Compound; Method; Remark; Estimated optical gap E_opt from Tauc extrapolation [eV]
a-Si₀.₉₃B₀.₀₇O₁.₀₀₃N₀.₆₄₁; ML-r2SCAN with HSE06's shift; "a learned potential made the glass; this method failed a lab check"; 5.26
a-(WO₃)₀.₉₀₇(B₂O₃)₀.₀₉₃; ML-r2SCAN with HSE06's shift; "a learned potential made the glass; this method failed a lab check"; 3.99
a-Si₀.₈₂Sr₀.₁₅Ba₀.₀₃O₁.₄₃₉N₀.₂₅₄; ML-r2SCAN with HSE06's shift; "a learned potential made the glass; this method failed a lab check"; 5.77
a-(SiO₂)₀.₆₁₆(P₂O₅)₀.₁₅₇(La₂O₃)₀.₁₀₁(CaO)₀.₁₂₆; ML-r2SCAN with HSE06's shift; "a learned potential made the glass; this method failed a lab check"; 6.78
a-(HfO₂)₀.₅₉₉(Al₂O₃)₀.₁₉₈(SiO₂)₀.₂₀₄; ML-r2SCAN with HSE06's shift; "a learned potential made the glass; this method failed a lab check"; 5.81
a-(SiO₂)₀.₉₂₉(MgO)₀.₀₅₁(Nb₂O₅)₀.₀₂; ML-r2SCAN with HSE06's shift; "a learned potential made the glass; this method failed a lab check"; 5.19
a-Zn₂₂Te₆₂Se₁₆ (at.%); ML-r2SCAN with HSE06's shift; "a learned potential made the glass; this method failed a lab check"; 0.75
a-La₀.₄₃Ta₀.₂₆Al₀.₁₆Sr₀.₁₅O₀.₉₃₂N₀.₅₀₂; ML-r2SCAN with HSE06's shift; "a learned potential made the glass; this method failed a lab check"; 3.59
amorphous Hf62Zr25Si13 oxynitride with 31% N; ML-r2SCAN with HSE06's shift; "a learned potential made the glass; this method failed a lab check"; 3.64
amorphous Si85B15 oxynitride with 5% N; ML-r2SCAN with HSE06's shift; "a learned potential made the glass; this method failed a lab check"; 7.22
a-Ga₃₂W₂₇Se₄₁ (at.%); ML-r2SCAN with HSE06's shift; "a learned potential made the glass; this method failed a lab check"; 1.75
a-HfO₁.₁₇₂N₀.₅₅₂; ML-r2SCAN with HSE06's shift; "a learned potential made the glass; this method failed a lab check"; 3.58
a-(Ta₂O₅)₀.₇(La₂O₃)₀.₃; ML-r2SCAN with HSE06's shift; "a learned potential made the glass; this method failed a lab check"; 4.88
amorphous Si78B11Al11 oxide; ML-r2SCAN with HSE06's shift; "a learned potential made the glass; this method failed a lab check"; 7.54
amorphous Al56B44 oxynitride with 36% N; ML-r2SCAN with HSE06's shift; "a learned potential made the glass; this method failed a lab check"; 5.14
a-(Nb₂O₅)₀.₅₁₅(BaO)₀.₄₈₅; ML-r2SCAN with HSE06's shift; "a learned potential made the glass; this method failed a lab check"; 4.54
amorphous B74Y19Ti7 oxide; ML-r2SCAN with HSE06's shift; "a learned potential made the glass; this method failed a lab check"; 4.67
a-Si₀.₆₄Al₀.₃₆O₀.₃₄₅N₀.₉₈₃; ML-r2SCAN with HSE06's shift; "a learned potential made the glass; this method failed a lab check"; 4.76
amorphous In36Te58S6; ML-r2SCAN with HSE06's shift; "a learned potential made the glass; this method failed a lab check"; 0.91
amorphous W74Si26 oxynitride with 30% N; ML-r2SCAN with HSE06's shift; "a learned potential made the glass; this method failed a lab check"; 3.32
amorphous Hf41Se31S28; ML-r2SCAN with HSE06's shift; "a learned potential made the glass; this method failed a lab check"; 2.61
a-Ge₅Si₂₇Te₃₇S₃₁ (at.%); ML-r2SCAN with HSE06's shift; "a learned potential made the glass; this method failed a lab check"; 1.23
a-Si₀.₈₄Sr₀.₁₆O₀.₅₃₄N₀.₈₇₁; ML-r2SCAN with HSE06's shift; "a learned potential made the glass; this method failed a lab check"; 4.80
a-Ga₂₀Ge₁₅S₆₅ (at.%); ML-r2SCAN with HSE06's shift; "a learned potential made the glass; this method failed a lab check"; 2.42
a-(HfO₂)₀.₇₀₁(Al₂O₃)₀.₁₃(TiO₂)₀.₁₆₉; ML-r2SCAN with HSE06's shift; "a learned potential made the glass; this method failed a lab check"; 4.31
amorphous Mo48Ge35Al17 oxide; ML-r2SCAN with HSE06's shift; "a learned potential made the glass; this method failed a lab check"; 4.22
amorphous Si85Mg9Ti6 oxide; ML-r2SCAN with HSE06's shift; "a learned potential made the glass; this method failed a lab check"; 4.80
amorphous La53Nb39Y8 oxide; ML-r2SCAN with HSE06's shift; "a learned potential made the glass; this method failed a lab check"; 4.70
amorphous La45Al30Si25 oxide; ML-r2SCAN with HSE06's shift; "a learned potential made the glass; this method failed a lab check"; 6.05
a-(Bi₂O₃)₀.₄₄₂(Al₂O₃)₀.₃₂₇(TeO₂)₀.₂₃; ML-r2SCAN with HSE06's shift; "a learned potential made the glass; this method failed a lab check"; 3.58
amorphous As41Sb14Se45; ML-r2SCAN with HSE06's shift; "a learned potential made the glass; this method failed a lab check"; 1.24
a-B₀.₅₈La₀.₄₂O₀.₉₁₃N₀.₃₉₁; ML-r2SCAN with HSE06's shift; "a learned potential made the glass; this method failed a lab check"; 4.29